Surrogate-model predictions

At the ML-HSE06 level, Be on Zn's site next to S on O's site in wurtzite ZnO in P63mc shows a binding energy for neutral pair from neutral constituents (isolated defects minus complex) of 0.25 eV.
According to ML-HSE06, a Cr–Ge defect pair (Cr_i–Ge_Ti) in anatase (titanium dioxide) has a binding energy for (Ge_Ti–Cr_i)^{3+} formed from Ge_Ti^{0} + Cr_i^{3+} (isolated defects minus complex) of 0.24 eV.
At the ML-predicted HSE06 level, a vacancy–Na defect pair (VO–NaSi) in alpha-quartz silica in P3221 shows a binding energy for (Na_Si–V_O)^{-} formed from Na_Si^{-} + V_O^{0} (isolated defects minus complex) of 5.06 eV.
According to ML-HSE06, a Be–P defect pair (Be_i–P_Si) in 3C-silicon carbide in F-43m has a binding energy for (P_Si–Be_i)^{+} formed from P_Si^{+} + Be_i^{0} (isolated defects minus complex) of 0.25 eV.
According to ML-predicted HSE06, a H–Ca defect pair (H_i–Ca_In) in IGZO in P2/m (an ordered alloy) has a binding energy for (Ca_In–H_i)^{0} formed from Ca_In^{-} + H_i^{+} (isolated defects minus complex) of 0.7 eV.
At the ML-HSE06 level, a F–Mg defect pair (F_i–Mg_Hf) in o-hafnium oxide in Pca21 shows a binding energy for (Mg_Hf–F_i)^{-} formed from Mg_Hf^{-} + F_i^{0} (isolated defects minus complex) of 1.43 eV.
According to ML-estimated HSE06, Be on In's site next to Si on In's site in bixbyite In2O3 in Ia-3 has a binding energy for E_F at midgap (isolated defects minus complex) of 0.64 eV.
At the estimated HSE06 level, a Si–Nb defect pair (SiGa–NbGa) in gallium nitride shows a binding energy for (Nb_Ga–Si_Ga)^{3+} formed from Nb_Ga^{2+} + Si_Ga^{+} (isolated defects minus complex) of -0.84 eV.
According to surrogate HSE06, a Se–N defect pair (SeO–NO) in monoclinic gallium oxide has a binding energy for E_F at the CBM (isolated defects minus complex) of 0.06 eV.
According to ML-estimated HSE06, a vacancy–Mn defect pair (VIn–MnGa) in CuAu-I ordered In0.5Ga0.5As in P-4m2 (an ordered alloy) has a binding energy for neutral pair from neutral constituents (isolated defects minus complex) of 0.32 eV.
According to ML-estimated HSE06, an In–C defect pair (InGa–CGa) in gallium arsenide has a binding energy for neutral pair from neutral constituents (isolated defects minus complex) of 0.16 eV.
At the ML-estimated HSE06 level, an Y–As defect pair (YAl–AsN) in aluminum nitride shows a binding energy for E_F at the VBM (isolated defects minus complex) of 0.96 eV.